Surrogate-model predictions

Q: What does estimated r2SCAN+rVV10 give for AlTi₄N₃(0001) grown on Tm(101̄0)?
A: The W_sep is 3.16 J m⁻².

Q: What does estimated r2SCAN+rVV10 give for HfB₁₂(100) grown on monoclinic HfZrO₄(001) [ferroelectric hafnia (100)] (remark: this method failed a lab check: work of separation)?
A: The W_sep is 2.5 J m⁻².